# Predictions of a model fitted to DFT for possibly hypothetical materials

ML-r²SCAN+rVV10 with HSE06 band edges run on ScAl3(100) on a MgF2(100) substrate (remark: this method failed a lab check) finished: n-type SBH = 2.1 eV